Cu2CdSiSe2S2 in C2 | ML-DFT (r2SCAN) | combined IR intensity of all vibrational modes 1896 km/mol
RbNaThF6 in P-3 | ML-DFT (r2SCAN) | combined IR intensity of all vibrational modes 1984 km/mol
hafnium(IV) iodide in P2/c | ML-r2SCAN+rVV10 and r2SCAN | combined IR intensity of all vibrational modes 461 km/mol
ZnTaAsO6 in P312 | ML-DFT (r2SCAN) | combined IR intensity of all vibrational modes 8940 km/mol
CaHfCuF8 in P-1 | ML-r2SCAN and HSE06 | combined IR intensity of all vibrational modes 3112 km/mol
CuWO4 in P2/c | ML-PBEsol+U | combined IR intensity of all vibrational modes 6351 km/mol
CaPb(BO3)2 in R-3 | ML-r2SCAN+U and HSE06 | combined IR intensity of all vibrational modes 9002 km/mol
Sr6Mn2Fe2O13 in Cmmm | ML-DFT (r2SCAN) | combined IR intensity of all vibrational modes 23156 km/mol
TbBi2O4Br in P4/mmm | ML-DFT (r2SCAN) | combined IR intensity of all vibrational modes 6961 km/mol
Al4As2Se3 in P1 | ML-r2SCAN+rVV10 and HSE06 | combined IR intensity of all vibrational modes 3073 km/mol
KCuGeS3 in P2221 | ML-r2SCAN+rVV10 and r2SCAN | combined IR intensity of all vibrational modes 1145 km/mol
K2Zn13S14 in P-4m2 | ML-DFT (r2SCAN) | combined IR intensity of all vibrational modes 6939 km/mol
Ag2CdSnSe2S2 in C2 | ML-r2SCAN+rVV10 and r2SCAN | combined IR intensity of all vibrational modes 1508 km/mol
CsLaSiS4 in P212121 | ML-r2SCAN+rVV10 and r2SCAN | combined IR intensity of all vibrational modes 2213 km/mol
LaMoO4 in C2/c | ML-PBEsol+U | combined IR intensity of all vibrational modes 6978 km/mol
BaCa2S3O4 in Pnma | ML-DFT (r2SCAN) | combined IR intensity of all vibrational modes 4944 km/mol
Mg7Sc6SiAg2Te17Se2 in P42/mmc | ML-r2SCAN+rVV10 and r2SCAN | combined IR intensity of all vibrational modes 8576 km/mol
Mn4In3GaSnPd3O24 in P21/c | ML-r2SCAN+U and HSE06 | combined IR intensity of all vibrational modes 24479 km/mol
K4Na2MnCl8 in Pc | ML-r2SCAN+U and HSE06 | combined IR intensity of all vibrational modes 1827 km/mol
Cd2TaN3 in C2/c | ML-DFT (r2SCAN) | combined IR intensity of all vibrational modes 7533 km/mol
Rb2MgH4 in I4/mmm | ML-DFT (r2SCAN) | combined IR intensity of all vibrational modes 12978 km/mol
Cr2NCl3 in P3 | ML-r2SCAN+U and HSE06 | combined IR intensity of all vibrational modes 2134 km/mol
UOI3 in C2/m | ML-r2SCAN+rVV10 and r2SCAN | combined IR intensity of all vibrational modes 3253 km/mol
BaMgIrSeF12 in P-1 | ML-DFT (r2SCAN) | combined IR intensity of all vibrational modes 4090 km/mol
Al4Rh2O9 in P-3c1 | ML-DFT (r2SCAN) | combined IR intensity of all vibrational modes 12738 km/mol
LiZn3OsO6 in R-3c | ML-r2SCAN and HSE06 | combined IR intensity of all vibrational modes 9250 km/mol
KAuBr4 in C2/c | ML-r2SCAN+rVV10 and r2SCAN | combined IR intensity of all vibrational modes 261 km/mol
Cs6K2BaTi2O9 in P-1 | ML-r2SCAN and HSE06 | combined IR intensity of all vibrational modes 8822 km/mol
MgSrMnO4 in I4mm | ML-r2SCAN+U and HSE06 | combined IR intensity of all vibrational modes 7905 km/mol
Ba4CaF10 in I4/m | ML-DFT (r2SCAN) | combined IR intensity of all vibrational modes 3425 km/mol
ScAg3S3 in R-3 | ML-DFT (r2SCAN) | combined IR intensity of all vibrational modes 3300 km/mol
scandium metaphosphate in C2221 | ML-DFT (r2SCAN) | combined IR intensity of all vibrational modes 12455 km/mol